Surrogate-model predictions

| formula | space group | system | functional | result |
|---|---|---|---|---|
| monoclinic ZrO2 | P21/c | vacancy of O next to interstitial F | ML-estimated hybrid DFT (HSE06) | binding energy Eb for V_O^{••} + F_i^{×} ⇌ (V_O–F_i)^{••} (positive if bound) 0.87 eV |
| monoclinic hafnium oxide | - | defect pair of S on the O site and an interstitial Cr atom | ML-estimated hybrid DFT (HSE06) | binding energy Eb for S_O^{×} + Cr_i^{••} ⇌ (S_O–Cr_i)^{••} (positive if bound) 0.59 eV |
| beta-gallium oxide | - | defect pair of As on the O site and Hf on the Ga site | ML-predicted hybrid DFT (HSE06) | binding energy Eb for As_O^{•••••} + Hf_Ga^{•} ⇌ (As_O–Hf_Ga)^{••••••} (positive if bound) -1.78 eV |
| 4H-silicon carbide | - | defect pair of antisite Si on the C sublattice and Y on the C site | ML-estimated hybrid DFT (HSE06) | binding energy Eb for Si_C^{×} + Y_C^{•••} ⇌ (Si_C–Y_C)^{•••} (positive if bound) 0.89 eV |